1L-h-BN contacted by IrTe2
functional: ML-r2SCAN+rVV10
Wad (unrelaxed): 0.25 J m⁻²

1L-ZrSe2 contacted by CuZn(110)
functional: ML-r2SCAN+rVV10
Wad (unrelaxed): 0.69 J m⁻²

1L-HfS2 contacted by ZrSiSe
functional: ML-r2SCAN+rVV10
Wad (unrelaxed): 0.25 J m⁻²

1L-phosphorene contacted by Mo(111)
functional: ML-r2SCAN+rVV10
Wad (unrelaxed): 5.60 J m⁻²

1L-phosphorene contacted by MoSi2(110)
functional: ML-r2SCAN+rVV10
Wad (unrelaxed): 1.70 J m⁻²

1L-HfSe2 contacted by Ir(100)
functional: ML-r2SCAN+rVV10
Wad (unrelaxed): 1.54 J m⁻²

1L-HfS2 contacted by Mg(10-10)
functional: ML-r2SCAN+rVV10
Wad (unrelaxed): 0.83 J m⁻²

1L-PtS2 contacted by Au(100)
functional: ML-r2SCAN+rVV10
Wad (unrelaxed): 0.85 J m⁻²